Predictions of a model fitted to DFT for real and hypothetical materials (not calculations)

CuLa (Pm-3m), (1 1 0) surface | ML-DFT (r2SCAN) | Ead of H using r²SCAN -0.73 eV
Am3SbS (Pnma), (013) surface | ML-RPBE | E_ads(N) from RPBE -1.03 eV
BaSr3Mg2Al (Ama2), (0 1 0) surface | ML-RPBE | E_ads(N) from RPBE -1.26 eV
Nb8In3N11 (P-6m2), (0001) surface | ML-DFT (r2SCAN) | Ead of O using r²SCAN 0.44 eV
Y4ScSe5 (I4/m), (100) surface | ML-RPBE | E_ads(N) from RPBE 0.09 eV
CuSeAsO (P4/nmm), (102) surface | ML-RPBE | E_ads(H) from RPBE 0.09 eV
Zr3W (P21/m), (0 1 0) surface | ML-DFT (r2SCAN) | Ead of F using r²SCAN -2.84 eV
PbBi15Cu8Te32 (Cm), (0 0 1) surface | an ML model of the study of adsorption in HSE06 (starting from r²SCAN+rVV10's structures) | H adsorption energy (HSE06) -0.13 eV
Sc4NbGa3 (I4/mcm), (4 1 1) surface | ML-DFT (r2SCAN) | *CO adsorption energy ΔE from r2SCAN -3.34 eV
Cu4MnS4 (I-42m), (1 1 2) surface | an ML model of the study of adsorption in HSE06 (starting from r²SCAN's structures) | energy of adsorption of CO from the Heyd–Scuseria–Ernzerhof (HSE06) functional -0.65 eV
Zn3W (Pm-3n), (2 2 1) surface | an ML model of the study of adsorption in HSE06+D4 (starting from r²SCAN's structures) | E_ads(H) from HSE06+D4 -1.00 eV
TlCu2H4 (Fd-3m), (1 1 1) surface | ML-RPBE | E_ads(Cl) from RPBE -0.58 eV
La2Pd (I4/mmm), (0 0 1) surface | an ML model of the study of adsorption in HSE06+D4 (starting from r²SCAN's structures) | E_ads(H) from HSE06+D4 -0.84 eV
ScCo2Si3 (C2/m), (001) surface | ML-RPBE | E_ads(H) from RPBE -0.42 eV
CuLu2Te4 (Fd-3m), (1 0 0) surface | ML-RPBE | RPBE-calculated adsorption energy E_ads for OH -0.16 eV
Pd2Pt2Cu5Au11 (P4/mmm), (1 1 5) surface | ML-RPBE | RPBE-calculated adsorption energy E_ads for OH 0.71 eV